Estimated by a model fitted to DFT

surrogate r2SCAN+rVV10 gives I41/amd Mo2N(001) on Fd-3m MgRh2O4(100) (remark: this method failed a lab check: work of separation) a work of separation per unit area of 3.5 J/m^2.